Estimated by a model fitted to DFT

1. P4/mcc NbTe4(100) on Immm Sr2PdO3(001): ML-predicted r2SCAN+rVV10 (remark: this method failed a lab check: work of separation) separation work 0.5 J/m2
2. Cmcm ZrSi (010)/P6₃/mmc Dy (101̄0) interface: ML-predicted r2SCAN+rVV10 separation work 2.7 J/m2
3. P3̄m1 ZrS₂ (0001)/F4̄3m AlP (111)A interface: ML-predicted r2SCAN+rVV10 separation work 0.4 J/m2
4. Fd-3m YPt2(111) on Pm-3m Pd3Sn(111): ML-predicted r2SCAN+rVV10 separation work 3.3 J/m2
5. Zn (0001) on NaTaO₃ (120): ML-predicted r2SCAN+rVV10 (remark: this method failed a lab check: a work of adhesion's change between two substrates) ideal work of separation (W_sep) 0.4 J/m2
6. Pnma Cr₃C (010)/R3̄m Bi₄Te₃ (101̄4) interface: ML-predicted r2SCAN+rVV10 (remark: this method failed a lab check: work of separation) separation work 3.2 J/m2
7. F4̄3m GaN (110)/I4/mmm Ca₄Sb₂O (001) interface: ML-predicted r2SCAN+rVV10 separation work 1.7 J/m2
8. F4̄3m BeS (110)/Cmcm Sr₃Sn₂O₇ (100) interface: ML-predicted r2SCAN+rVV10 separation work 0.4 J/m2
9. R3̄m Sb (0001)/Fm3̄m HgPo (110) interface: ML-predicted r2SCAN+rVV10 separation work 0.5 J/m2
10. Cmcm TiSi2(001) on Fm-3m CdF2(111): ML-predicted r2SCAN+rVV10 (remark: this method failed a lab check: work of separation) separation work 1 J/m2
11. Pm3̄n V₃Ge (100)/P2₁2₁2 Pd₇Se₄ (110) interface: ML-predicted r2SCAN+rVV10 separation work 3.8 J/m2
12. Pm-3m ZrRh3(110) on I41/amd ScVO4(101): ML-predicted r2SCAN+rVV10 (remark: this method failed a lab check: work of separation) separation work 2.1 J/m2
13. Fm-3m YSe(100) on P21/c Co2Al9(001): ML-predicted r2SCAN+rVV10 separation work 1.8 J/m2
14. Pca2₁ ZrO₂ (110)/P4mm PbTiO₃ (100) interface: ML-predicted r2SCAN+rVV10 separation work 1.9 J/m2
15. Pm3̄m SrTl (100)/F4̄3m BeSe (110) interface: ML-predicted r2SCAN+rVV10 (remark: this method failed a lab check: work of separation) separation work 0.8 J/m2
16. Cmcm ZrSi2(021) on P4/mmm MnPt(110): ML-predicted r2SCAN+rVV10 separation work 3.4 J/m2